Properties predicted by machine learning for real and hypothetical materials (not simulated directly)

| Crystal | Space group | Theory | Result |
|---|---|---|---|
| C₁₅H₁₆FNO₂S | P1̄ | ML-r2SCAN+rVV10 | density-of-states mass m_d* for holes 10.1 m₀ |
| scandium tantalum phosphide Sc₃Ta₆P₅ | Pmmn | ML-DFT-r2SCAN | ρ × λ (worst axis) 47.0 ×10⁻¹⁶ Ω m² |
| PdGa2O4 | I-42d | ML-DFT-r2SCAN | maximum energy harvesting figure of merit 0.58 GPa |
| Ni₃Pt₂Ga₂ intermetallic | C2/m | ML-DFT-r2SCAN | estimated band gap with SOC 0.00 eV |
| AsCoIn2 | Amm2 | ML-DFT-r2SCAN | net magnetization 0.000 μB/atom |
| H₁₀Li₂Si₁₀ | P6₄22 | ML-DFT-r2SCAN | maximum longitudinal piezoelectric voltage coefficient g_33* 9 mV m/N |
| calcium magnesium zinc selenide CaMg₂Zn₃Se₆ | P4̄2m | ML-r2SCAN+rVV10 | average phonon frequency ⟨ω⟩ 164 cm-1 |
| BaRhIrGe2 | I-4m2 | ML-DFT-r2SCAN | abs((N_↑ − N_↓)/(N_↑ + N_↓)) at E_F 5.8 % |